crystal & symmetry & system & functional & remark & result \\
\hline
S solute in Cu at 400 K & - & - & ML-r2SCAN meta-GGA & - & free energy of solute segregation to grain boundaries -1.04 eV \\
CsIn8GaAl6O24 & Amm2 & - & ML-r2SCANh & - & predicted E_gap 3.34 eV \\
(10-1)-oriented Sc6BTe5 surface & C2/m & - & ML-BEEF-vdW, on RPBE's structures & - & ΔE_ads of H* (DFT, BEEF-vdW) -0.39 eV \\
(101)-oriented CaHfN2 surface & P43212 & - & ML-RPBE & - & RPBE ΔE_ads(*H) -0.49 eV \\
Ca2BiCdO6 & Cmc21 & T = 300 K & ML-r2SCAN+U & - & isotope-pure lattice thermal conductivity (LTC) 2.29 W m-1 K-1 \\
(111)-oriented Nb2ZrSi2 surface & P4/mbm & - & ML-r2SCAN meta-GGA & - & workfunction 4.21 eV \\
Rb2Pt(SN)4 & Imma & (001) surface, from the bulk band edges & ML-r2SCAN meta-GGA & - & VBM depth below vacuum 4.59 eV \\
Ta8CuAl3 & P63mc & - & ML-r2SCAN meta-GGA & - & heat of formation -0.17 eV per atom \\
a-(Nb2O5)0.9(La2O3)0.1 & - & - & ML-r2SCAN+rVV10 & a learned potential made the glass & energy of formation -2.95 eV per atom \\
(C4N2Te6F4)(AsF6)2 & P-1 & - & ML-r2SCAN+rVV10 & - & electron effective mass 2.15 m_e \\
amorphous Hf0.8Ga0.2O1.9 on monolayer WSe2 & - & - & ML-r2SCAN with hybrid band edges & a learned potential made the glass; this method failed a lab check & conduction band offset (barrier for electrons) 1.29 eV \\
RbSiPtSe3 & P21/m & neutral Rb vacancy, Rb-rich & ML-r2SCAN meta-GGA & - & E_form 3.12 eV \\
Cu3Au(111)–1L-ZrSe2 interface & - & - & ML-r2SCAN+rVV10 with HSE06 band edges & this method failed a lab check & n-SBH 0.23 eV \\
fluorite-type CeO2(111) with a RuAl(110) overlayer & - & - & ML-r2SCAN+rVV10 & this method failed a lab check & ideal work of separation 1.90 J m⁻² \\
NaCuS2 & P21/c & - & ML-r2SCAN+rVV10 & - & shear modulus of elasticity 21.1 GPa \\
Sn2TaF9 & R-3c & - & ML-HSE06 hybrid DFT & - & predicted E_gap 5.10 eV \\